Estimated by a model fitted to DFT

Q: What does ML-HSE06 hybrid DFT give for a defect pair of a substitutional C impurity at the B site and a substitutional Si impurity at the N site in zinc blende BN?
A: The binding energy (positive if they attract) (Fermi level at the conduction band's bottom) is 1.51 eV.